Machine-learning estimates, not calculations

diamond cubic Si (Fd-3m), interstitial F next to interstitial N by ML-DFT-HSE06 → E_bind (F_{i} (q = +1) + N_{i} (q = -1) ⇌ (F_{i}-N_{i}) (q = 0), isolated defects minus complex) 2.15 eV
wurtzite GaN (P6_3mc, #186), H_{i}–Si_{N} center by estimated DFT-HSE06 → E_bind (neutral pair from neutral constituents, isolated defects minus complex) 3.12 eV